amorphous Zn0.69Ti0.31O1.31 by ML-r²SCAN+rVV10 (remark: a learned potential made the glass) → E-modulus 98 GPa